Estimates, from a fitted model

Similarly, the ML-estimated hardness of AsP4Al5 is 5.2 gigapascals.
Hi all, just a reminder that the ML-estimated bulk modulus of Co3As is 146 GPa.
As discussed, the ML-estimated lattice constant c of I4/mcm Cr₄MnSnB₂ is 0.53 nm.
IIRC the ML-estimated bandgap of Lu2AlP4 is around 0.54 electron volts.
Sm₂Pt₂O₇ — ML-estimated band gap: 1.80 electron volts
If I recall correctly, La₂FeO₂ (space group I4/mmm) has an ML-estimated lattice constant a of 3.977 Å.
ML-estimated bulk modulus [Cd₂Re₂S₇] = 122 GPa
The ML-estimated volume per atom V₀ of C₇H₂Br₂IN has a value of 17.29 Å³ per atom.
The ML-estimated bandgap of Sn2BiTe2I3 at room temperature is 0.93 eV.
PrAl₂Pt₃ [P6/mmm] has an ML-estimated lattice constant a of 5.79 angstroms.
GaI₇Se possesses an ML-estimated band gap of 1.73 electronvolts.
Key facts about EuMnSb
• ML-estimated Debye temperature: 190 K